## amorphous As94La6 oxynitride with 36% N
an ML model of a learned potential results
mass per unit volume: 4.2 g/cm3

## a-Se0.57S0.24Si0.13Ge0.06
an ML model of a learned potential results
mass per unit volume: 3.1 g/cm3

## amorphous Ge18As7S51Se24
an ML model of a learned potential results
mass per unit volume: 2.9 g/cm3

## a-Al0.52Ta0.28Y0.2O1.78
an ML model of a learned potential results
mass per unit volume: 5.2 g/cm3

## a-Te0.53Sb0.26As0.15Ge0.06
an ML model of a learned potential results
mass per unit volume: 5.8 g/cm3

## amorphous silicon tantalum oxynitride (Ta/(Si+Ta) = 0.27, N/(N+O) = 0.07)
an ML model of a learned potential results
mass per unit volume: 3.6 g/cm3

## amorphous silicon scandium oxynitride (Sc/(Si+Sc) = 0.28, N/(N+O) = 0.24)
an ML model of a learned potential results
mass per unit volume: 2.8 g/cm3

## amorphous silicon lanthanum oxynitride (La/(Si+La) = 0.14, N/(N+O) = 0.27)
an ML model of a learned potential results
mass per unit volume: 3.1 g/cm3

## amorphous silicon tantalum strontium oxynitride (Ta/(Si+Ta+Sr) = 0.27, Sr/(Si+Ta+Sr) = 0.23, N/(N+O) = 0.1)
an ML model of a learned potential results
mass per unit volume: 4.5 g/cm3

## amorphous silicon titanium magnesium oxynitride (Ti/(Si+Ti+Mg) = 0.09, Mg/(Si+Ti+Mg) = 0.07, N/(N+O) = 0.39)
an ML model of a learned potential results
mass per unit volume: 2.7 g/cm3

## a-Te0.65Ge0.28Si0.07
an ML model of a learned potential results
mass per unit volume: 5.1 g/cm3

## amorphous aluminum silicon lanthanum oxynitride (Si/(Al+Si+La) = 0.38, La/(Al+Si+La) = 0.12, N/(N+O) = 0.28)
an ML model of a learned potential results
mass per unit volume: 3.4 g/cm3

## a-Ga0.59As0.31S0.1
an ML model of a learned potential results
mass per unit volume: 4.7 g/cm3

## amorphous Sc63Si37 oxynitride with 13% N
an ML model of a learned potential results
mass per unit volume: 3.4 g/cm3

## a-Si0.37Ti0.32Al0.31O1.85
an ML model of a learned potential results
mass per unit volume: 2.9 g/cm3

## a-As0.56S0.36Ge0.08
an ML model of a learned potential results
mass per unit volume: 3.6 g/cm3